Estimated by a model fitted to DFT

I41/amd WB(001) on Fm-3m HoS(100) was studied in ML-r2SCAN+rVV10, where its work of separation equals 2.01 J/m².
Within ML-r2SCAN+rVV10, Fd-3m MgSc2S4(110) on Fm-3m KCl(110) is found to have a work of separation of 0.58 J/m².
a RuO2(100) [P4_2/mnm]/SrNb2O6(010) [P2_1/c] junction was studied in ML-r2SCAN+rVV10 (remark: this method failed a lab check: work of separation), where its work of separation equals 1.29 J/m².
In(101) in contact with MoSi2(001) was studied in ML-r2SCAN+rVV10 (remark: this method has passed no lab check, and failed one on pairs that react), where its work of separation equals 1.65 J/m².
Within ML-r2SCAN+rVV10, a CoAl(111) [Pm-3m]/Ti(0001) [P6_3/mmc] junction is found to have a work of separation of 5.45 J/m².
Within ML-r2SCAN+rVV10, a LaRu2(111) [Fd-3m]/Si2N2O(100) [Cmc2_1] junction (remark: this method failed a lab check: work of separation) is found to have a work of separation of 3.2 J/m².
an YbSi2(11-21) [P6/mmm]/ZnAs(010) [Pbca] junction was studied in ML-r2SCAN+rVV10 (remark: this method failed a lab check: work of separation), where its work of separation equals 1.21 J/m².
Within ML-r2SCAN+rVV10, a Hf(10-10) [P6_3/mmc]/LiI(100) [Fm-3m] junction (remark: this method failed a lab check: work of separation) is found to have a work of separation of 0.82 J/m².